# Surrogate-model predictions for known or invented materials (not first-principles results)

[ML-r²SCAN] RuGa contact on AlSb(001): interface energy = 0.5 J m⁻²
[ML-r2SCAN+U+rVV10] orthorhombic ScNiRbF6 (Imma): electron effective mass = 6 m₀
[an ML model of a learned potential] non-crystalline Y0.58Sr0.25Al0.17O0.933N0.295: density = 4.5 g/cc
[ML-r2SCAN+rVV10] hexagonal Ta3SeI7 (P6_3mc): hole effective mass = 6 m₀
[ML-RPBE] trigonal Hf5SiN3 (P-31m), (2-1-12) facet: DFT-RPBE adsorption energy E_ads of H = -1.0 eV
[ML-r²SCAN] orthorhombic Ti2GdO5 (Pmmn), (010) facet, from the bulk band edges: ionisation energy = 2.7 eV
[ML-r²SCAN] a-SiO2/(Nd,Zr)Ox/a-HfO2 (Nd:Zr = 75:25 in the interlayer) (remark: a learned potential made the glass; this method failed a lab check; the HfO2 is largely crystalline): Vth change = -0.46 V
[ML-r2SCAN+rVV10] non-crystalline (HfO2)0.64(SnO2)0.36 (remark: a learned potential made the glass): E_form = -3.0 eV atom⁻¹
[ML-r²SCAN] orthorhombic Sn2Sc5Te2 (Cmce): B0 = 70 GPa
[ML-r2SCAN+rVV10 with HSE06 band edges] I41/amd YSi2(001) on Ia-3d Y3Al5O12(110) (remark: this method failed a lab check): Schottky barrier height for electrons = 1.9 eV
[ML-r2SCAN+rVV10] hexagonal CaYSb (P-62m): formation enthalpy = -1.0 eV atom⁻¹
[ML-r²SCAN] non-crystalline As34Te42Se24 (remark: a learned potential made the glass): static dielectric constant ε0 = 20
[ML-HSE] triclinic Zn2In3Fe3GeW3O22 (P-1), (10-2) facet, from the bulk band edges: ionisation energy = 8.1 eV
[ML-HSE] monoclinic LuKSiS4 (P2_1), missing Si atom (remark: further charges may be stable): E(+1/0) - E_VBM = 1.2 eV
[ML-r2SCAN+rVV10 with HSE06 band edges] Ag(111) on Nb2O5(111) (B-type pentoxide structure): Schottky barrier height for electrons = 0.5 eV
[ML-r2SCAN on a learned potential's paths] hexagonal Ir4FeSi (P-6m2), V_Fe migration, path: the easiest: migration barrier = 1.7 eV
[ML-r²SCAN] YRhIr2B2 (Cmmm): shear modulus μ = 131 GPa
[ML-r²SCAN] tetragonal Ag8Mn (I4/mmm): B0 = 103 GPa
[ML-GW (G₀W₀@r2SCAN)] α-germanium nitride: estimated band gap = 4.2 eV
[ML-r2SCAN+rVV10] Pt(001) on WB(112) (α-MoB structure) (remark: this method failed a lab check): work of interfacial separation per unit area = 4.7 J m⁻²
[ML-r²SCAN] trigonal HfPr2P2F4 (P-3m1): optical permittivity ε_opt = 9
[ML-r2SCAN+rVV10 with HSE06 band edges] Na(110)/lithium niobate-type LiTaO3(11−20): Schottky barrier height for electrons = 0.4 eV
[ML-r²SCAN] orthorhombic AuAlFe2Si (Pmma): formation enthalpy = -0.2 eV atom⁻¹
[ML-GGA-PBEsol] cubic AgMnRu2 (Fm-3m): intrinsic resistivity at 300 K = 35 μΩ cm
[ML-r2SCAN with HSE06's shift] non-crystalline (Ga2O3)0.785(Bi2O3)0.084(SiO2)0.131 (remark: a learned potential made the glass; this method failed a lab check): estimated Tauc band gap = 3.8 eV
[ML-r2SCAN with HSE06 band edges] monoclinic Zn2MgS3 (Cc), native Zn interstitial, growth conditions most conducive to defect formation (remark: further charges may be stable): defect formation energy with EF halfway between the VBM and CBM = 1.9 eV
[ML-r2SCAN+U] monoclinic Ti3SiO8 (C2/c), (110) facet, from the bulk band edges: ionisation energy = 8.1 eV
[ML-r2SCAN with hybrid band edges] a-Ge0.9Ta0.1O1.49N0.37/GaN stack (remark: a learned potential made the glass; this method failed a lab check): electron barrier from GaN into Ge0.9Ta0.1O1.49N0.37 = 0.9 eV
[ML-r²SCAN] trigonal Ag4Sr3As4 (P-3m1): shear modulus μ = 29 GPa
[ML-r²SCAN] Sr3As3N7 (P2/c), neutral N vacancy, N-rich: formation enthalpy = 1.0 eV
[ML-r2SCAN+rVV10] bilayer Sb2Se2S (remark: this method failed a lab check): separation work = 0.30 J m⁻²
[ML-r2SCAN+rVV10] amorphous Hf84Si11Ni5 oxide (remark: a learned potential made the glass): Young's modulus = 139 GPa